Surrogate-model predictions for possibly hypothetical materials.

ML-r2SCAN run on B in the Ti matrix (T = 750 K) finished: ΔG_seg (bulk → GB) = -0.35 eV
ML-r2SCAN run on Se in the Al matrix (T = 650 K) finished: ΔG_seg (bulk → GB) = -0.89 eV
ML-r2SCAN run on Rh in the Al matrix (T = 800 K) finished: ΔG_seg (bulk → GB) = -0.51 eV
ML-r2SCAN run on La in the Ti matrix (T = 400 K) finished: ΔG_seg (bulk → GB) = -0.48 eV
ML-r2SCAN run on Cu in the Ti matrix (T = 800 K) finished: ΔG_seg (bulk → GB) = -0.41 eV
ML-r2SCAN run on Pb in the Ag matrix (T = 600 K) finished: ΔG_seg (bulk → GB) = -0.30 eV
ML-r2SCAN run on Sr in the Cu matrix (T = 450 K) finished: ΔG_seg (bulk → GB) = -1.99 eV
ML-r2SCAN run on Au in the Ir matrix (T = 600 K) finished: ΔG_seg (bulk → GB) = -0.70 eV
ML-r2SCAN run on As in the Cu matrix (T = 500 K) finished: ΔG_seg (bulk → GB) = -0.62 eV
ML-r2SCAN run on Tl in the Al matrix (T = 900 K) finished: ΔG_seg (bulk → GB) = -0.73 eV
ML-r2SCAN run on N in the Cu matrix (T = 700 K) finished: ΔG_seg (bulk → GB) = -0.59 eV
ML-r2SCAN run on In in the Cu matrix (T = 900 K) finished: ΔG_seg (bulk → GB) = -0.54 eV